Surrogate-model predictions

estimated r2SCAN+rVV10 gives P6/mmm LaCu2(0001) on Pnna GeAsSe(001) (remark: this method failed a lab check: work of separation) a work of separation of 1.93 J/m².

estimated r2SCAN+rVV10 predicts that a film of MgF2(100) on AgAlO2(10-10) has a work of separation of 0.43 J/m².